Machine-learning estimates, not calculations

Compound & Space group & Case & Functional & Result \\
\hline
beta-Si3N4 & - & Ga occupying one Si site in the first coordination shell of substitutional Sc on the Si site & ML-estimated HSE06 & binding energy evaluated at mid-gap -0.71 eV \\
monoclinic HfO2 & P21/c & nearest-neighbour configuration of the Ca-on-Hf substitution and Ca on the Hf sublattice & ML-HSE06 & binding energy (positive if they attract) (between neutral defects) 0.58 eV \\